Within ML-r²SCAN, orthorhombic CaCuAl (Pbcm) (remark: probably metallic, and in good metals electrons carry most of the heat) is found to have a minimum lattice thermal conductivity of 0.86 W/(m K). tetragonal La2MgCu3Ti4 (P-4m2) was studied in ML-r²SCAN (remark: probably metallic, and in good metals electrons carry most of the heat), where its minimum lattice thermal conductivity equals 0.679 W/(m K). Within ML-r²SCAN, tetragonal Pd4Pt3Sn (I4/mmm) (remark: probably metallic, and in good metals electrons carry most of the heat) is found to have a minimum lattice thermal conductivity of 0.722 W/(m K). Within ML-r²SCAN, La3Al11 (Immm) (remark: probably metallic, and in good metals electrons carry most of the heat) is found to have a minimum lattice thermal conductivity of 0.95 W/(m K). Within ML-r²SCAN, tetragonal Sc2Pd8B (P4/mmm) (remark: probably metallic, and in good metals electrons carry most of the heat) is found to have a minimum lattice thermal conductivity of 0.95 W/(m K). Within ML-r²SCAN, Hf3ThB8Ir10 (Fmmm) (remark: probably metallic, and in good metals electrons carry most of the heat) is found to have a minimum lattice thermal conductivity of 1.08 W/(m K). tetragonal ScPt4Zn3 (I4/mmm) was studied in ML-r²SCAN (remark: probably metallic, and in good metals electrons carry most of the heat), where its minimum lattice thermal conductivity equals 0.816 W/(m K). Within ML-r²SCAN, Zr4CuGa12 (Im-3m) (remark: probably metallic, and in good metals electrons carry most of the heat) is found to have a minimum lattice thermal conductivity of 0.831 W/(m K). Na2LiInP2 (Ibam) was studied in ML-r2SCAN+rVV10, where its minimum lattice thermal conductivity equals 0.754 W/(m K). Within ML-r2SCAN+U, triclinic Co5O8 (P1) is found to have a minimum lattice thermal conductivity of 1.92 W/(m K). Within ML-r²SCAN, orthorhombic Ca9Y5In6C6N4 (Pnnm) (remark: probably metallic, and in good metals electrons carry most of the heat) is found to have a minimum lattice thermal conductivity of 0.92 W/(m K). monoclinic Ga6Mo (P2_1/m) was studied in ML-r²SCAN (remark: probably metallic, and in good metals electrons carry most of the heat), where its minimum lattice thermal conductivity equals 0.757 W/(m K). rhombohedral Cr2NiAlO6 (R3) was studied in ML-r2SCAN+U, where its minimum lattice thermal conductivity equals 2.29 W/(m K). triclinic K2Al3V3O14 (P-1) was studied in ML-r2SCAN+U, where its minimum lattice thermal conductivity equals 1.09 W/(m K). Within ML-r²SCAN, orthorhombic InSnO(BO3) (C222_1) is found to have a minimum lattice thermal conductivity of 1.01 W/(m K). tetragonal Mn8AlV4Zn3 (P4/mmm) was studied in ML-r²SCAN (remark: probably metallic, and in good metals electrons carry most of the heat), where its minimum lattice thermal conductivity equals 1.16 W/(m K). Within ML-r2SCAN+rVV10, monoclinic Sc4As2SbSe (P2/m) (remark: probably metallic, and in good metals electrons carry most of the heat) is found to have a minimum lattice thermal conductivity of 0.88 W/(m K). Within ML-r2SCAN+U, triclinic ZnTi3Ni2(AsO4)6 (P1) is found to have a minimum lattice thermal conductivity of 1.43 W/(m K). Within ML-r²SCAN, Zr3Ge2 (P42/mnm) (remark: probably metallic, and in good metals electrons carry most of the heat) is found to have a minimum lattice thermal conductivity of 0.98 W/(m K). Within ML-r²SCAN, monoclinic Bi5ScS6 (C2/m) (remark: probably metallic, and in good metals electrons carry most of the heat) is found to have a minimum lattice thermal conductivity of 0.389 W/(m K). orthorhombic Ca5Si2As6 (Pbam) was studied in ML-r²SCAN, where its minimum lattice thermal conductivity equals 0.714 W/(m K). Within ML-r2SCAN+rVV10, orthorhombic Y6HfRhS2 (Cmcm) (remark: probably metallic, and in good metals electrons carry most of the heat) is found to have a minimum lattice thermal conductivity of 0.628 W/(m K). Within ML-r²SCAN, monoclinic Sc6In3Fe3B3Os7 (P2/m) (remark: probably metallic, and in good metals electrons carry most of the heat) is found to have a minimum lattice thermal conductivity of 0.99 W/(m K). Within ML-r²SCAN, tetragonal S3ZnPt2 (P4/mmm) is found to have a minimum lattice thermal conductivity of 0.649 W/(m K). tetragonal SrVNiBi2 (I-4m2) was studied in ML-r²SCAN (remark: probably metallic, and in good metals electrons carry most of the heat), where its minimum lattice thermal conductivity equals 0.393 W/(m K). Within ML-r²SCAN, hexagonal Ba2Li3Zn9Ge7 (P6_3/mmc) (remark: probably metallic, and in good metals electrons carry most of the heat) is found to have a minimum lattice thermal conductivity of 0.746 W/(m K). monoclinic BeSiAsN (Cc) was studied in ML-r²SCAN, where its minimum lattice thermal conductivity equals 1.88 W/(m K). trigonal ZrNiCuCa (P-3m1) was studied in ML-r²SCAN (remark: probably metallic, and in good metals electrons carry most of the heat), where its minimum lattice thermal conductivity equals 0.668 W/(m K). Within ML-r²SCAN, rhombohedral BaTlH6 (R-3m) is found to have a minimum lattice thermal conductivity of 0.573 W/(m K). SrY2WO6 (P21/c) was studied in ML-r²SCAN, where its minimum lattice thermal conductivity equals 1.13 W/(m K). Within ML-r2SCAN+U, Am5Au3O12 (P1) is found to have a minimum lattice thermal conductivity of 0.764 W/(m K). rhombohedral Fe9Ni5Pd6 (R32) was studied in ML-r²SCAN (remark: probably metallic, and in good metals electrons carry most of the heat), where its minimum lattice thermal conductivity equals 1.05 W/(m K).